Surrogate-model predictions

{"formula": "A15 W(100) on top of cubic GaAs(100)", "xc": "ML-r2SCAN+rVV10", "remark": "this method failed a lab check: work of separation", "work of separation [J/m²]": 3.22}
{"formula": "cubic Cu₃TaSe₄(110) on top of rhombohedral AlF₃(112̄0)", "xc": "ML-r2SCAN+rVV10", "work of separation [J/m²]": 0.4}
{"formula": "I41md NbAs(101) on Cmcm BaPdS2(110)", "xc": "ML-r2SCAN+rVV10", "remark": "this method failed a lab check: work of separation", "work of separation [J/m²]": 0.76}
{"formula": "P63/mmc Pt2Si3(0001) on R-3m Bi2Te3(0001)", "xc": "ML-r2SCAN+rVV10", "remark": "this method failed a lab check: work of separation", "work of separation [J/m²]": 0.99}